# Predictions of a model fitted to DFT for materials that may not exist (not first-principles results)

[ML-DFT (r2SCAN)] amorphous silicon zirconium oxynitride (Zr/(Si+Zr) = 0.24, N/(N+O) = 0.35) (remark: a learned potential made the glass): static dielectric constant ε_0 = 8.8
[ML-r2SCAN with HSE06's shift] a-Si0.46Ca0.31Sr0.23O1.46 (remark: a learned potential made the glass; this method failed a lab check): predicted optical band gap (Tauc) = 6.01 eV